Output of a DFT surrogate for possibly hypothetical materials (not simulated directly).

## cementite-type Cr3C(010)/trigonal SnS2(0001) interface
ML-r2SCAN+rVV10 results
shortest interfacial contact distance: 2.2 Å

## P63/mmc MoSe2(0001) on I41/a ZrGeO4(001)
ML-r2SCAN+rVV10 results
shortest interfacial contact distance: 3.2 Å

## R-3c Ga2O3(01-12) on R3m GeTe(11-20)
ML-r2SCAN+rVV10 results
shortest interfacial contact distance: 1.9 Å

## cubic Sr3SnO(110)/rhombohedral Y2C(0001) interface
ML-r2SCAN+rVV10 results
shortest interfacial contact distance: 3.4 Å

## hexagonal Hf3Al3C5(0001)/orthorhombic InBr(110) interface
ML-r2SCAN+rVV10 results
shortest interfacial contact distance: 2.5 Å

## rhombohedral Ge4As2Te7(0001)/cubic InSb(110) interface
ML-r2SCAN+rVV10 results
shortest interfacial contact distance: 3.4 Å

## hexagonal MoP(10-10)/hexagonal Ti(10-10) interface
ML-r2SCAN+rVV10 results
shortest interfacial contact distance: 2.4 Å

## TaN(10-11) [P-62m]/hexagonal CuScO2(11-20) interface
ML-r2SCAN+rVV10 results
shortest interfacial contact distance: 2.0 Å

## Fm-3m PbS(111) on P63/mmc Na3P(10-10), fit 2
ML-r2SCAN+rVV10 results
shortest interfacial contact distance: 2.6 Å

## cubic KBr(100)/HgS(111)A [F-43m] interface
ML-r2SCAN+rVV10 results
shortest interfacial contact distance: 3.0 Å

## rhombohedral perovskite LaCuO3(01-12)/cubic TlBr(110) interface
ML-r2SCAN+rVV10 results
shortest interfacial contact distance: 2.4 Å

## B2 TbZn(100)/orthorhombic Fe3Al2Si4(021) interface
ML-r2SCAN+rVV10 results
shortest interfacial contact distance: 2.5 Å

## tetragonal Cu2HgGeS4(001)/body-centered cubic Ta(100) interface
ML-r2SCAN+rVV10 results
shortest interfacial contact distance: 2.4 Å

## monoclinic TaSe3(001)/NaCl-type NaI(100) interface
ML-r2SCAN+rVV10 results
shortest interfacial contact distance: 3.2 Å

## orthorhombic K2SO4(100)/tetragonal Ba2ZrO4(001) interface
ML-r2SCAN+rVV10 results
shortest interfacial contact distance: 2.5 Å

## P-3m1 MgCl2(0001) on Fm-3m CaO(100)
ML-r2SCAN+rVV10 results
shortest interfacial contact distance: 3.2 Å

## orthorhombic NiGe(001)/rhombohedral RbYS2(10-14) interface
ML-r2SCAN+rVV10 results
shortest interfacial contact distance: 2.3 Å

## β-Mn-type Mo3Al2C(100)/orthorhombic Y4C5(110) interface
ML-r2SCAN+rVV10 results
shortest interfacial contact distance: 1.9 Å

## P4/mbm V3B2(110) on R3m RbIO3(11-20)
ML-r2SCAN+rVV10 results
shortest interfacial contact distance: 1.7 Å

## rhombohedral RbLaO2(0001)/trigonal BaMg2P2(0001) interface
ML-r2SCAN+rVV10 results
shortest interfacial contact distance: 3.6 Å

## orthorhombic Ca3VN3(100)/orthorhombic Si2N2O(110) interface
ML-r2SCAN+rVV10 results
shortest interfacial contact distance: 1.7 Å

## tetragonal Ta3B2(110)/cubic AlAs(100) interface
ML-r2SCAN+rVV10 results
shortest interfacial contact distance: 2.3 Å

## Fm-3m NiSi2(111) on Im-3m Li(100)
ML-r2SCAN+rVV10 results
shortest interfacial contact distance: 2.4 Å

## I4/mmm Ca2ZnN2(001) on P42/mnm IrO2(110), fit 3
ML-r2SCAN+rVV10 results
shortest interfacial contact distance: 2.2 Å